Machine-learning estimates for real and hypothetical materials:

ML-r²SCAN run on OsPd4Si [C2/m] finished: logarithmic volume derivative of the magnetic moment = 5.61
ML-r²SCAN run on LaOs2SnGe [Immm] finished: logarithmic volume derivative of the magnetic moment = 4.20
ML-r²SCAN run on Ca7Ni2S2 [Imm2] finished: logarithmic volume derivative of the magnetic moment = 1.43
ML-r²SCAN run on 6H-perovskite Ba3HoRu2O9 (remark: 4f moments left out) finished: logarithmic volume derivative of the magnetic moment = 0.31
ML-r²SCAN run on Hf2CoMgIr2Ga2 [P-4m2] finished: logarithmic volume derivative of the magnetic moment = 1.03
ML-r²SCAN run on MgFe2Pd [P4/mmm] finished: logarithmic volume derivative of the magnetic moment = 0.43
ML-r²SCAN+U run on AlCrRuO6 [P3] finished: logarithmic volume derivative of the magnetic moment = 0.93
ML-r²SCAN+U run on Y8TiIn3Co4O24 [P-1] finished: logarithmic volume derivative of the magnetic moment = 0.26